Estimates for ideal, clean interfaces

crystal & theory & remark & work of separation [J/m²] \\
\hline
film of Zr₅Al₃C(10-10) on perovskite CaSnO₃(100) & ML-estimated r²SCAN+rVV10 & this method failed a lab check: work of separation & 3.7 \\
film of TaB(001) on Zn₂V₂O₇(021) & ML-estimated r²SCAN+rVV10 & this method failed a lab check: work of separation & 2.9 \\
film of NiSb(0001) on MoP₂(010) & ML-estimated r²SCAN+rVV10 & - & 2.5 \\
film of Os(10-10) on BAsO₄(100) & ML-estimated r²SCAN+rVV10 & this method failed a lab check: work of separation & 1.9 \\
film of Ti(0001) on HfS₃(001) & ML-estimated r²SCAN+rVV10 & this method failed a lab check: work of separation & 3.6 \\
Pbcm CaNb2O4(010) on Fddd Ag2SO4(001) & ML-estimated r²SCAN+rVV10 & - & 1.4 \\
film of SrCaSi(001) on AgScSe₂(10-14) & ML-estimated r²SCAN+rVV10 & - & 1.5 \\
film of HgIn(01-12) on Sr₃SiO(100) & ML-estimated r²SCAN+rVV10 & this method failed a lab check: work of separation & 1.4 \\
film of PtSn₂(111) on AlSb(111)A & ML-estimated r²SCAN+rVV10 & this method failed a lab check: work of separation & 1.1 \\
film of CoSn(10-10) on ZrNi₃(10-10) & ML-estimated r²SCAN+rVV10 & - & 4.1 \\
film of ScNi₂(100) on ZnSb₂O₆(100) & ML-estimated r²SCAN+rVV10 & this method failed a lab check: work of separation & 4.7 \\
film of ZrC(100) on Pd(100) & ML-estimated r²SCAN+rVV10 & - & 3.2 \\
film of Tc(10-10) on Ta₂N(11-2-1) & ML-estimated r²SCAN+rVV10 & - & 5.1 \\
P213 CoSi(110) on Pm-3m Ni3Si(110) & ML-estimated r²SCAN+rVV10 & - & 4.3 \\
film of CoGe(001) on Pt₆Si₅(001) & ML-estimated r²SCAN+rVV10 & - & 3.1 \\
film of TbZn(110) on AgSbF₆(110) & ML-estimated r²SCAN+rVV10 & this method failed a lab check: work of separation & 4.1 \\